crystal	functional	remark	ideal work of separation [J m-2]
F-43m InAs(110) on Fddd TiSi2(010)	ML-r2SCAN+rVV10	this method failed a lab check	1.47